ML-r2SCAN with HSE06 band edges gives Se$_\text{F}$ in K$_{3}$Zn$_{2}$F$_{7}$ (I4/mmm, tetragonal) (remark: further charges may be stable) a transition level above valence band (0/-1) of 3.4 eV.